These calculated values have been blurred a little, so none is exact

approximate HSE06 run on alpha-quartz SiO2 [P3221], S at a site normally held by O and Hf at a site normally held by Si side by side (remark: some electrons of Hf_Si–S_O(-2) may be the host's own; the host may rearrange around Hf_Si–S_O(-2)) finished: charge transition level (0/-2) below the conduction band minimum = 0.45 eV